Task: estimate the ML-r2SCAN+rVV10 result for a (010)-oriented H5V3O10 surface in P-1, no. 2 (from the bulk band edges).
Answer: E_vac − E_VBM 7.77 eV

Task: estimate the ML-r2SCAN+rVV10 result for the (103) surface of BaScAlTe4 in I-4 (from the bulk band edges).
Answer: E_vac − E_VBM 5.54 eV